Estimates for ideal, clean interfaces

According to surrogate r²SCAN+rVV10, Ca(001) on GaN(11−20) (wurtzite structure) (remark: this method failed its lab check) has a work of separation of 1.98 J/m^2.
At the surrogate r²SCAN+rVV10 level, Mo2B (101) on Sr3P2O8 (01-12) (remark: this method failed a lab check: work of separation) shows a work of separation of 1.36 J/m^2.
According to surrogate r²SCAN+rVV10, HoTe (100) on CrO2 (101) has a work of separation of 2.64 J/m^2.
At the surrogate r²SCAN+rVV10 level, PdCoO2 (01-12) on TlBr (110) (remark: this method failed a lab check: work of separation) shows a work of separation of 0.7 J/m^2.
According to surrogate r²SCAN+rVV10, SrHg (110) on Ir (111) has a work of separation of 2.93 J/m^2.
At the surrogate r²SCAN+rVV10 level, R-3m PdCoO2(01-12) on P4mm BaTiO3(110) (remark: this method failed a lab check: work of separation) shows a work of separation of 0.98 J/m^2.
At the surrogate r²SCAN+rVV10 level, NbAs2 (20-1) on SrSn (010) shows a work of separation of 1.38 J/m^2.
According to surrogate r²SCAN+rVV10, the Pd (111)/Ni2Si (101) interface (remark: this method has passed no lab check, and failed one on pairs that react) has a work of separation of 4.24 J/m^2.
According to surrogate r²SCAN+rVV10, hexagonal La (0001) on ZrTe3 (001) has a work of separation of 2 J/m^2.
At the surrogate r²SCAN+rVV10 level, P4/mbm V3B2(100) on Ima2 Ba2In2O5(100) (remark: this method failed a lab check: work of separation) shows a work of separation of 5.07 J/m^2.
At the surrogate r²SCAN+rVV10 level, RuAl2 (001) on RbTbS2 (10-14) shows a work of separation of 0.99 J/m^2.
At the surrogate r²SCAN+rVV10 level, FeNi3 (100) on K2SnCl6 (100) (remark: this method failed a lab check: work of separation) shows a work of separation of 0.45 J/m^2.
At the surrogate r²SCAN+rVV10 level, I41md NbAs(101) on Fm-3m InTe(110) shows a work of separation of 1.87 J/m^2.
At the surrogate r²SCAN+rVV10 level, the Sn (100)/TaSi2 (11−21) interface (remark: this method has passed no lab check, and failed one on pairs that react) shows a work of separation of 1.73 J/m^2.
At the surrogate r²SCAN+rVV10 level, Li (110) on Dy2O2Te (103) (remark: this method failed a lab check: work of separation) shows a work of separation of 1.32 J/m^2.
According to surrogate r²SCAN+rVV10, Cr (100) on hexagonal Co (10-11) has a work of separation of 4.33 J/m^2.